Estimates from a network trained on simulations for materials that may not exist (not calculations)

monoclinic Pt₁₂Fe₃Mn (C2/m) by ML-r²SCAN => intrinsic resistivity at 300 K 19.8 uOhm cm